# Machine-learning estimates for possibly hypothetical materials (not first-principles results)

ML-r²SCAN run on Au1 Sn4 Sr1 (space group No. 63) finished: E_form = -0.3 eV/atom